Be2Hf2N3 (C2/m); ML-r²SCAN; hyperbolic bandwidth 0.245 eV
UScNi6 (P-6m2); ML-r²SCAN; hyperbolic bandwidth 0.000 eV
La2Pd4AlSi3 (P-4m2); ML-r²SCAN; hyperbolic bandwidth 0.000 eV
La8CoRh2 (C2/m); ML-r²SCAN; hyperbolic bandwidth 0.000 eV